ML-RPBE gives the (10-1) surface of La6Al2CrGe6 (space group C2) a RPBE Ead(NH) of -0.91 eV.
ML-r2SCAN predicts that KLi3Sn2P8O24 (space group P21/m) has a static dielectric constant κ of 8.4.
ML-r2SCAN predicts that orthorhombic Eu2Y2O5 (space group Pbam, No. 55) (remark: without LO-TO splitting) has a highest-frequency Γ mode without LO–TO splitting of 586 cm⁻¹.
an ML model of the study of adsorption in HSE06+D4 (starting from r2SCAN's structures) gives the (100) surface of orthorhombic V6FeRh (space group Cmmm, No. 65) an O adsorption energy (HSE06+D4) of -2.84 eV.
ML-r2SCAN gives the (10-12) surface of trigonal Cu3CdSbS5 (space group P-3m1, No. 164) a surface formation energy of 0.29 J m⁻².
ML-r2SCAN+rVV10 with HSE06 band edges predicts that Re(0001) on Y2Si2O7(110) (thortveitite structure) has an electron injection barrier of 2.33 eV.
ML-r2SCAN gives amorphous Ti61B33Ni6 (remark: a learned potential made the glass; the modulus is about 15% above a fully relaxed glass's) a tensile modulus of 169 GPa.
ML-HSE06 gives Ta2Co2AlBi (space group P-4m2) a predicted E_gap of 1.25 eV.
ML-HSE06 gives CoVO5 (space group P-1) a predicted E_gap of 2.08 eV.
ML-r2SCAN+rVV10 predicts that amorphous Ta52Zn36Hf12 oxide (remark: a learned potential made the glass) has a mass density (ρ) of 7.58 g cm⁻³.
ML-r2SCAN+rVV10 gives the (11-20) surface of trigonal ordered BSe0.5S0.5 (space group P3m1, No. 156) a surface formation energy of 1.04 J m⁻².
ML-r2SCAN gives MgAgAs-type DyPdSb a mh of 0.244 m0.
ML-r2SCAN gives amorphous magnesium silicon lanthanum oxynitride (Si/(Mg+Si+La) = 0.42, La/(Mg+Si+La) = 0.12, N/(N+O) = 0.26) (remark: a learned potential made the glass) a predicted band gap Eg including band-tail states of 3.21 eV.
ML-r2SCAN predicts that the (041) surface of orthorhombic ScSn2 (space group Cmcm, No. 63) has a workfunction of 4.20 eV.
ML-r2SCAN predicts that tetragonal Ta3Ti4MnAl4 (space group I4mm, No. 107) has a bulk modulus of 144 GPa.
ML-r2SCAN+rVV10 gives orthorhombic Ti2P10H10Cl3F3 (space group P212121, No. 19) a mh of 4.8 m0.
ML-r2SCAN+rVV10 with HSE06 band edges gives GaAs(110) [F-43m] on a CuInSe2(103) [I-42d] substrate a barrier height for holes going from the film to the substrate of 0.20 eV.
ML-r2SCAN with HSE06's shift predicts that a-Zr0.77Al0.17Mg0.06O1.86 (remark: a learned potential made the glass; this method failed a lab check) has a predicted E_Tauc of 5.20 eV.
ML-r2SCAN predicts that tetragonal Cs2Rb5O2Cl3 (space group I4/mmm, No. 139) has a shear modulus G of 8.3 GPa.
ML-r2SCAN predicts that the (102) surface of Y5Au2Sb (space group I4/mcm) has a surface formation energy of 1.05 J m⁻².
ML-r2SCAN+rVV10 predicts that hexagonal CsAsS (space group P-62m, No. 189) has a shear modulus G of 6.0 GPa.
ML-r2SCAN predicts that tetragonal CaYAlO4 (space group I4mm, No. 107) has an electronic dielectric constant of 3.77.
ML-G0W0@HSE06 with spin-orbit coupling predicts that trigonal Mg2ZnN2 (space group P3m1, No. 156) has a predicted E_gap of 2.08 eV.
ML-r2SCAN and HSE06 predicts that cubic Sr2HoNpO6 (space group Fm-3m, No. 225) has a static dielectric constant κ of 26.3.
ML-r2SCAN+rVV10 predicts that amorphous C48H38Si14 at 2.476 g/cm³ (remark: a learned potential made the glass) has a formation energy E_f of 0.23 eV/atom.
ML-r2SCAN+rVV10 with HSE06 band edges gives ZnGeN2(010) [Pna21] on a MgO(100) [Fm-3m] substrate a barrier height for holes going from the film to the substrate of 1.40 eV.
ML-r2SCAN gives tetragonal InGa3Ge15PbO38 (space group I4/mmm, No. 139) a bulk modulus of 244 GPa.
ML-r2SCAN with HSE06's shift gives amorphous tantalum strontium tin oxynitride (Sr/(Ta+Sr+Sn) = 0.28, Sn/(Ta+Sr+Sn) = 0.09, N/(N+O) = 0.18) (remark: a learned potential made the glass; this method failed a lab check) a predicted E_Tauc of 3.88 eV.
an ML model of a learned potential predicts that a-Ge0.02Si0.11S0.87 has a mass density (ρ) of 1.88 g cm⁻³.
ML-HSE06 predicts that rhombohedral C6H38B2MgN18 (space group R-3, No. 148) has a predicted E_gap of 6.12 eV.
ML-r2SCAN gives tetragonal Mg4Pt (space group I4/m, No. 87) a ΔEf of -0.43 eV/atom.
ML-r2SCAN+rVV10 with HSE06 band edges gives a Br-on-Li antisite defect in monoclinic LiMgAgBr4 (space group P21, No. 4) (at the chemical potential limit most favorable to the defect) (remark: further charges may be stable) a defect formation enthalpy with the Fermi energy at midgap of 1.48 eV.